ML estimates for possibly hypothetical materials.

We ran ML-r²SCAN on Ba4PtO6 (R-3c) and found that its electron mass (in the ab plane) is 3.6 m_e.
When RaSr2Sb2 (P-3m1) is calculated with ML-r²SCAN+rVV10, the electron mass (in the ab plane) is 0.47 m_e.
We ran ML-r²SCAN+U on KFe(TeO4)2 (R-3) and found that its electron mass (in the ab plane) is 1.40 m_e.
We ran ML-r²SCAN on ZrCdPN (R-3m) and found that its electron mass (in the ab plane) is 0.65 m_e.
When Ba2AmSbO6 (R-3m) is calculated with ML-r²SCAN, the electron mass (in the ab plane) is 5.5 m_e.
When BaSnAs2 (I-42d) is calculated with ML-r²SCAN+rVV10, the electron mass (in the ab plane) is 0.33 m_e.
We ran ML-r²SCAN+rVV10 on KSb (P-62m) and found that its electron mass (in the ab plane) is 0.90 m_e.
When C22H28Cl6O9 (R3m) is calculated with ML-r²SCAN+rVV10, the electron mass (in the ab plane) is 14.7 m_e.